Estimates, from a fitted model

For each compound: ML-estimated indentation hardness [HV]; ML-estimated room-temperature thermal conductivity [W/(m K)]; ML-estimated volume per atom [Å³ per atom]
GdEuCoS3 = 270 1.37 21.5
Co0.8Nb0.2B = 1800 18.7 8.67
Zr2AlSi = 900 21.3 18.72
EuTaO4 = 900 4.46 12.57
SrLuCuO3 = 604 2.82 15.28
Al2LuSi2 = 515 40.9 19.51
YI3O9 = 320 1.30 15.10
HF4 = 64 1.81 12.91